These calculated values have been blurred a little, so none is exact

{"compound": "theta-Al2O3", "system": "Hf–Hf complex (Hf_Al–Hf_Al)", "method": "approximate HSE06", "E_bind for (Hf_Al–Hf_Al)^2+ formed from Hf_Al^1+ + Hf_Al^1+ (positive means attraction) [eV]": 0}
{"compound": "GaN", "system": "Be–Be complex (Be_Ga–Be_Ga)", "method": "approximate HSE06", "E_bind for (Be_Ga–Be_Ga)^1- formed from Be_Ga^1- + Be_Ga^0 (positive means attraction) [eV]": 0.42}
{"compound": "monoclinic ZrO2", "system": "N–Ga complex (N_O–Ga_Zr)", "method": "approximate HSE06", "remark": "the host may rearrange around N_O(+3)", "E_bind for (Ga_Zr–N_O)^2+ formed from Ga_Zr^1- + N_O^3+ (positive means attraction) [eV]": 2.81}
{"compound": "o-HfO2", "space_group": "Pca21", "system": "Y–C complex (Y_Hf–C_O)", "method": "approximate HSE06", "E_bind for (C_O–Y_Hf)^0 formed from C_O^1+ + Y_Hf^1- (positive means attraction) [eV]": 0.73}
{"compound": "4H-SiC", "system": "C–S complex (C_i–S_C)", "method": "approximate HSE06", "E_bind for (S_C–C_i)^1+ formed from S_C^2+ + C_i^1- (positive means attraction) [eV]": 1.53}
{"compound": "diamond-cubic Ge", "space_group": "Fd-3m", "system": "Ga on Ge's site next to In on Ge's site", "method": "approximate HSE06", "E_bind for (Ga_Ge–In_Ge)^0 formed from Ga_Ge^1- + In_Ge^1- + 2 h⁺ (positive means attraction) [eV]": 0.2}
{"compound": "InGaZnO4", "space_group": "P2/m", "system": "Zn on Ga's site next to a vacancy of Ga, an ordered alloy", "method": "approximate HSE06", "remark": "v_Ga(-2) can rearrange into a lower defect; v_Ga can rearrange into a lower defect", "E_bind for (Zn_Ga–Vac_Ga)^3- formed from Zn_Ga^1- + Vac_Ga^2- (positive means attraction) [eV]": -0.3}
{"compound": "HfZrO4", "space_group": "Pc", "system": "Sr on Hf's site next to interstitial H, an ordered alloy", "method": "approximate HSE06", "remark": "the host may rearrange around Sr_Hf–H_i(+1)", "E_bind for (Sr_Hf–H_i)^1+ formed from Sr_Hf^0 + H_i^1+ (positive means attraction) [eV]": -0.13}